Values estimated by a neural network for known or invented materials:

a-In<sub>48</sub>Te<sub>6</sub>S<sub>46</sub> (at.%) by ML-r²SCAN+rVV10 (remark: a learned potential made the glass) → E 44.4 GPa
Fe<sub>71</sub>Nb<sub>25</sub>Mo<sub>4</sub> amorphous alloy (at.%) by ML-DFT (r2SCAN) (remark: a learned potential made the glass; the modulus is about 15% above a fully relaxed glass's) → E 138 GPa
a-Ge<sub>39</sub>Si<sub>29</sub>S<sub>32</sub> (at.%) by ML-r²SCAN+rVV10 (remark: a learned potential made the glass) → E 61 GPa
a-As<sub>15</sub>Te<sub>13</sub>Se<sub>72</sub> (at.%) by ML-r²SCAN+rVV10 (remark: a learned potential made the glass) → E 14.0 GPa
a-W<sub>72</sub>Hf<sub>11</sub>H<sub>17</sub> (at.%, mass density 1.864 g cm⁻³) by ML-r²SCAN+rVV10 (remark: a learned potential made the glass) → E 182 GPa
a-Ag<sub>5</sub>Te<sub>78</sub>Se<sub>17</sub> (at.%) by ML-r²SCAN+rVV10 (remark: a learned potential made the glass) → E 20.9 GPa
Ca<sub>82</sub>W<sub>9</sub>B<sub>9</sub> amorphous alloy (at.%) by ML-DFT (r2SCAN) (remark: a learned potential made the glass; the modulus is about 15% above a fully relaxed glass's) → E 19.4 GPa
Fe<sub>65</sub>Co<sub>23</sub>B<sub>12</sub> amorphous alloy (at.%) by ML-DFT (r2SCAN) (remark: a learned potential made the glass; the modulus is about 15% above a fully relaxed glass's) → E 161 GPa
amorphous Sb37Bi13S50 by ML-r²SCAN+rVV10 (remark: a learned potential made the glass) → E 22.9 GPa
a-Ge<sub>4</sub>As<sub>27</sub>Se<sub>69</sub> (at.%) by ML-r²SCAN+rVV10 (remark: a learned potential made the glass) → E 13.8 GPa
a-Zr<sub>28</sub>Te<sub>62</sub>S<sub>10</sub> (at.%) by ML-r²SCAN+rVV10 (remark: a learned potential made the glass) → E 28.6 GPa
a-Ga<sub>2</sub>O<sub>3</sub>–In<sub>2</sub>O<sub>3</sub>–SnO<sub>2</sub> (37.1 mol% Ga<sub>2</sub>O<sub>3</sub>, 24.2 mol% In<sub>2</sub>O<sub>3</sub>, 38.7 mol% SnO<sub>2</sub>) by ML-r²SCAN+rVV10 (remark: a learned potential made the glass) → E 119 GPa
a-Ge<sub>32</sub>Si<sub>25</sub>Se<sub>43</sub> (at.%) by ML-r²SCAN+rVV10 (remark: a learned potential made the glass) → E 33.9 GPa
amorphous Ga60Y40 oxide by ML-r²SCAN+rVV10 (remark: a learned potential made the glass) → E 110 GPa
a-W<sub>14</sub>Hf<sub>13</sub>Sn<sub>8</sub>Se<sub>65</sub> (at.%) by ML-r²SCAN+rVV10 (remark: a learned potential made the glass) → E 35.0 GPa
a-Fe<sub>24</sub>Si<sub>24</sub>C<sub>38</sub>H<sub>14</sub> (at.%, mass density 2.138 g cm⁻³) by ML-r²SCAN+rVV10 (remark: a learned potential made the glass) → E 150 GPa